crystal  symmetry  system  method  remark  E_form (EF at midgap) [eV]
NaZn3GaS5  P212121  S vacancy, in the growth that favours it most  ML-r²SCAN+rVV10 with HSE06 band edges  further charges may be stable  1.9